Within ML-r2SCAN+rVV10, cubic PtP2 (100) on a monoclinic As2S3 (010) substrate (remark: this method failed a lab check) is found to have an interfacial work of separation of 0.64 J m-2.